Learned estimates of DFT results (not calculations)

We ran ML-r2SCAN meta-GGA on lead(II) metavanadate (PbV2O6) [P-31m] and found that its cohesive energy per atom with spin-orbit coupling (SOC) is 5.35 eV atom⁻¹.